Surrogate-model predictions

Within ML-estimated HSE06, an extra K atom between lattice sites next to interstitial Mn in alpha-Al2O3 (R-3c) is found to have a pair binding energy (K_i(+1) + Mn_i(+3) → K_i–Mn_i(+4)) of -0.82 eV.
The Al_Mg-Sn_Mg pair in MgO (Fm-3m) was studied in ML-HSE06, where its binding energy (positive if they attract) (Fermi level at the valence band's top) equals -0.72 eV.
Li on Hf's site next to Lu on Hf's site in monoclinic HfO2 was studied in ML-estimated HSE06, where its defect-pair binding energy for Li_Hf(-1) + Lu_Hf(-1) → Li_Hf–Lu_Hf(-2) equals 0.22 eV.
A single Mg atom replacing In adjacent to one Be atom in place of a host In atom in bixbyite In2O3 (Ia-3) was studied in ML-HSE06, where its fixed-charge binding energy for Be_In(+1) + Mg_In(0) → Be_In–Mg_In(+1) equals 0.92 eV.
Within ML-HSE06, Pd on Si's site next to Se on Si's site in diamond cubic Si is found to have a charge-neutral pair binding energy of 1.53 eV.
W on Ga's site next to interstitial N in wurtzite GaN was studied in estimated HSE06, where its charge-conserving binding energy for W_Ga(+1) + N_i(-1) → W_Ga–N_i(0) equals 2.15 eV.
The Ge_Si-Cr_i pair in 4H-SiC was studied in ML-HSE06, where its binding energy of the -1 complex equals -0.02 eV.
Within ML-estimated HSE06, a complex of one Y atom in place of a host Si atom and B at a site normally held by Si at nearest-neighbour separation in α-quartz SiO2 is found to have a binding energy (positive if they attract) (B_Si(0) + Y_Si(+1) → B_Si–Y_Si(+1)) of 2 eV.
Within ML-predicted HSE06, Sr in place of one Hf atom beside Si in place of one Zr atom in HfZrO4 (Pc) (an ordered alloy) is found to have a complex binding energy for total charge -2 of 0.79 eV.
Within ML-HSE06, a complex of an interstitial Be atom and a vacancy left by a missing Ga atom at nearest-neighbour separation in zinc-blende GaP is found to have a binding energy evaluated at the conduction band's bottom of 2.07 eV.
Within surrogate HSE06, N on O's site next to a vacancy of Zr in monoclinic ZrO2 is found to have a stabilization energy of the pair in N_O(-1) + v_Zr(-1) → N_O–v_Zr(-2) of 2.28 eV.
Within ML-estimated HSE06, a nearest-neighbor pair of a Fe_i interstitial and Al in place of one Si atom in beta-Si3N4 is found to have a E_B (neutral) of 3.42 eV.
A F atom at an interstitial site beside a Cl_C substitution in diamond was studied in ML-estimated HSE06, where its equilibrium binding energy at the conduction band's bottom equals 0.79 eV.
Within estimated HSE06, a single B atom replacing Ge paired with Ni at an interstitial site at nearest-neighbour distance in diamond-cubic Ge is found to have an equilibrium binding energy at the valence band's top of 0.3 eV.
Within ML-predicted HSE06, Sc on In's site next to interstitial Li in InGaZnO4 (P2/m) (an ordered alloy) is found to have a binding energy (positive if they attract) (Sc_In(0) + Li_i(+1) → Sc_In–Li_i(+1)) of 0.07 eV.